Compound; Symmetry; Functional; Sunlight absorbed by an opaque piece [%]
Sn-Pd-Au compound SnPd6Au5; Immm, no. 71; ML-DFT-r2SCAN; 35
La-Ni-Ir compound La2Ni3Ir; R-3m, no. 166; ML-DFT-r2SCAN; 41
Sc-Pd-Ga compound Sc2PdGa2; C2/m, no. 12; ML-DFT-r2SCAN; 43
SeZr2Cs; P-3, no. 147; ML-DFT-r2SCAN; 58
Fe4B5Cu; P4/mmm, no. 123; ML-DFT-r2SCAN; 43
BaLa4MgGeAu2; Cmcm, no. 63; ML-DFT-r2SCAN; 44
Ca-Cu-Co-Ir compound Ca2CuCo4Ir3; P-4m2, no. 115; ML-DFT-r2SCAN; 40
BaRhPF; P4/nmm; ML-DFT-r2SCAN; 65
silver platinum arsenide (Ag3Pt7As4); C2/m, no. 12; ML-DFT-r2SCAN; 43
Y-Au-In compound Y3Au2In4; C2/m, no. 12; ML-DFT-r2SCAN; 44
La-Zn-Al compound LaZnAl2; Cmcm, no. 63; ML-DFT-r2SCAN; 40
hafnium nickel silicide (HfNiSi2); I4mm, no. 107; ML-DFT-r2SCAN; 42
Ba3Co21Si4Ni13; C2/c, no. 15; ML-DFT-r2SCAN; 38
Mg-Nd-Ag-Au compound MgNdAgAu; F-43m, no. 216; ML-DFT-r2SCAN; 35
MnNbSi4Ir2; I4mm, no. 107; ML-DFT-r2SCAN; 50
Ta-Fe-Ag compound TaFe6Ag; P4/mmm, no. 123; ML-DFT-r2SCAN; 38